Task: estimate the ML-r2SCAN with HSE06 band edges result for VIr deposited on c-BN (001) (remark: this method failed a lab check).
Answer: φ$_{Bn}$ 3.39 eV

Q: What does ML-r2SCAN with HSE06 band edges give for AgZn deposited on ZnS (110) (remark: this method failed a lab check)?
A: The φ$_{Bn}$ is 1.57 eV.

Task: estimate the ML-r2SCAN with HSE06 band edges result for Pd$_5$In$_3$ deposited on Ge (001) (remark: this method failed a lab check).
Answer: φ$_{Bn}$ 0.62 eV

Task: estimate the ML-r2SCAN with HSE06 band edges result for IrTe$_2$ deposited on c-BN (001) (remark: this method failed a lab check).
Answer: φ$_{Bn}$ 3.42 eV

Q: What does ML-r2SCAN with HSE06 band edges give for TiCu deposited on AlSb (001) (remark: this method failed a lab check)?
A: The φ$_{Bn}$ is 0.89 eV.

Task: estimate the ML-r2SCAN with HSE06 band edges result for ErZn$_{12}$ deposited on InGaP$_2$ (001) (remark: this method failed a lab check; 4f levels left out).
Answer: φ$_{Bn}$ 0.67 eV

Q: What does ML-r2SCAN with HSE06 band edges give for WIr on GaAs(001) (remark: this method failed a lab check)?
A: The φ$_{Bn}$ is 0.67 eV.

Task: estimate the ML-r2SCAN with HSE06 band edges result for ZrCr$_2$ deposited on SiGe (110) (remark: this method failed a lab check).
Answer: φ$_{Bn}$ 0.56 eV

Q: What does ML-r2SCAN with HSE06 band edges give for Ir2Si on O-terminated diamond(111) (remark: this method failed a lab check)?
A: The φ$_{Bn}$ is 3.44 eV.

Q: What does ML-r2SCAN with HSE06 band edges give for ZrCr2 on AlN(0001) (remark: this method failed a lab check)?
A: The φ$_{Bn}$ is 2.88 eV.

Task: estimate the ML-r2SCAN with HSE06 band edges result for PdSn on GaN(10-10) (remark: this method failed a lab check).
Answer: φ$_{Bn}$ 1.27 eV

Q: What does ML-r2SCAN with HSE06 band edges give for TiRu on BP(001) (remark: this method failed a lab check)?
A: The φ$_{Bn}$ is 0.98 eV.

Q: What does ML-r2SCAN with HSE06 band edges give for Be deposited on O-terminated diamond (110) (remark: this method failed a lab check)?
A: The φ$_{Bn}$ is 2.66 eV.

Q: What does ML-r2SCAN with HSE06 band edges give for ScPd3 on Ge(111) (remark: this method failed a lab check)?
A: The φ$_{Bn}$ is 0.58 eV.

Task: estimate the ML-r2SCAN with HSE06 band edges result for YZn on Cd2SeTe(110) (remark: this method failed a lab check).
Answer: φ$_{Bn}$ -0.34 eV

Task: estimate the ML-r2SCAN with HSE06 band edges result for ZrTe$_3$ deposited on 3C-SiC (001) (remark: this method failed a lab check).
Answer: φ$_{Bn}$ 0.20 eV